TaCr22MoRh22C12 (111) in Fm-3m
functional: ML-DFT (r2SCAN)
E_ads(H) from r2SCAN: -0.85 eV

Fe2AlSi (100) in Fm-3m
functional: an ML model of the study of adsorption in HSE06 (starting from r2SCAN's structures)
energy of adsorption of CO from the Heyd–Scuseria–Ernzerhof (HSE06) functional: -2.47 eV

InTe (10-10) in P63/mmc
functional: ML-RPBE
DFT (RPBE) adsorption energy for S*: 0.39 eV

CaRuO3 (114) in Pmmm
functional: ML-DFT (r2SCAN)
E_ads(H) from r2SCAN: -1.11 eV

AsRh2Te3 (001) in P21/m
functional: ML-RPBE
RPBE-calculated adsorption energy E_ads for CH3: 0.94 eV

CrGa2Co12Mo (110) in Fm-3m
functional: ML-DFT (r2SCAN)
E_ads(H) from r2SCAN: -0.81 eV

TiAl4C4 (01-11) in P-3m1
functional: ML-DFT (r2SCAN)
E_ads(N) from r2SCAN: -0.16 eV

CaB2P2 in P63/mmc, (10-10) surface
functional: ML-RPBE
DFT (RPBE) adsorption energy for N*: -0.06 eV

Cu3SeS2 (041) in Cmcm
functional: an ML model of the study of adsorption in HSE06+D4 (starting from r2SCAN+rVV10's structures)
energy of adsorption of CO from the D4-corrected HSE06 hybrid functional: -0.65 eV

TaGe2 in P6222, (0001) surface
functional: ML-RPBE
RPBE-calculated adsorption energy E_ads for CH3: 0.56 eV

Si4HgGe3As2 in Cmmm, (010) surface
functional: ML-RPBE
DFT (RPBE) adsorption energy for H*: 0.50 eV

AgInS2 (100) in I41/amd
functional: ML-RPBE
DFT (RPBE) adsorption energy for N*: 2.28 eV

Pd3Pt3Au2 (001) in C2/m
functional: ML-RPBE
DFT (RPBE) adsorption energy for H*: -0.08 eV

Ba4Ti3O10 in I4/mmm, (001) surface
functional: ML-RPBE
DFT (RPBE) adsorption energy for O*: 2.74 eV

TiGe4Rh (100) in P2
functional: ML-RPBE
DFT (RPBE) adsorption energy for H*: 0.12 eV

MnGaB (010) in Imma
functional: ML-RPBE
DFT (RPBE) adsorption energy for O*: 0.15 eV

Pt5CdSb (001) in P4/mmm
functional: ML-RPBE
RPBE-calculated adsorption energy E_ads for OH: 0.81 eV

As4S3 (0001) in R-3m
functional: an ML model of the study of adsorption in HSE06+D4 (starting from r2SCAN's structures)
energy of adsorption of nitrogen from D4-corrected HSE06: 1.99 eV

NiHgSb (001) in P4/nmm
functional: an ML model of the study of adsorption in HSE06+D4 (starting from r2SCAN's structures)
energy of adsorption of chlorine from D4-corrected HSE06: -0.17 eV

Ti6Sr2O (0001) in P-3m1
functional: ML-DFT (r2SCAN)
E_ads(H) from r2SCAN: -1.01 eV

LaNi4Ga3 in Pm, (013) surface
functional: ML-RPBE
DFT (RPBE) adsorption energy for S*: -2.04 eV

ZrPd2Te2 (0001) in P63/mmc
functional: ML-RPBE
DFT (RPBE) adsorption energy for H*: 0.60 eV

CuZnTi4N3 (0001) in P3m1
functional: an ML model of the study of adsorption in HSE06 (starting from r2SCAN's structures)
ΔE_Cl* (HSE06): -1.18 eV

CdHg2W7Se7S10 (20-1) in Cm
functional: ML-RPBE
DFT (RPBE) adsorption energy for H*: 0.10 eV

Cu2NiBS4 in I-4, (101) surface
functional: ML-RPBE
DFT (RPBE) adsorption energy for H*: -0.19 eV

Rb3K3P2 in P3m1, (01-13) surface
functional: ML-DFT (r2SCAN)
E_ads(O) from r2SCAN: -0.75 eV

ScHfGe4 (001) in Amm2
functional: ML-RPBE
DFT (RPBE) adsorption energy for N*: -0.16 eV

ScTaFeRu (110) in F-43m
functional: ML-RPBE
DFT (RPBE) adsorption energy for H*: -0.93 eV

TiNb2Ga2 (11-20) in P-3m1
functional: an ML model of the study of adsorption in HSE06+D4 (starting from r2SCAN's structures)
energy of adsorption of CO from the D4-corrected HSE06 hybrid functional: -2.86 eV

V11Rh (110) in I4/mmm
functional: an ML model of the study of adsorption in HSE06 (starting from r2SCAN's structures)
energy of adsorption of CO from the Heyd–Scuseria–Ernzerhof (HSE06) functional: -3.01 eV

DyMgAg (21-31) in P-62m
functional: an ML model of the study of adsorption in HSE06+D4 (starting from r2SCAN's structures)
energy of adsorption of sulfur from D4-corrected HSE06: -3.60 eV

MgZnSO6 (01-11) in P31
functional: an ML model of the study of adsorption in HSE06 (starting from r2SCAN's structures)
energy of adsorption of CO from the Heyd–Scuseria–Ernzerhof (HSE06) functional: -0.75 eV